Estimates, from a fitted model

Columns: ML-estimated melting point [K]; ML-estimated formation enthalpy per atom [eV/atom]; ML-estimated room-temperature thermal conductivity [W/(m K)]; ML-estimated Debye temperature [K]; ML-estimated highest zone-centre phonon frequency [cm⁻¹]
Pnma Cs2BiBr5: 830 -1.43 0.252 120 170
Ge7Ru3: 1500 -0.25 4.28 380 300
Ba3PbP2N2O14: 1100 -2.13 1.08 270 1500
Cs3Ag20: 1000 -0.01 57 170 180
Na3Ta2OSe11: 800 -0.82 0.80 170 450
Rb3Sb2Cl9: 810 -1.54 0.50 170 310
NbTl3: 1100 0.16 10.6 160 160
Tb4EuTa2Sn4O20: 2000 -3.05 2.21 440 800
Mo2CF8: 640 -2.29 2.00 250 1100
LuBr3: 1200 -2.12 1.48 140 210
Cd4Cr2Br3: 890 -0.57 1.33 170 240
LiDySe2: 1700 -1.90 2.17 250 240
Rb3Tb2Ge2Br13: 740 -1.66 0.433 130 210
La0.06Ce1.94C2.566: 1900 -0.40 2.88 310 1000
YSi3: 1400 -0.43 19.1 470 400
PdBr4: 420 -0.26 1.69 130 280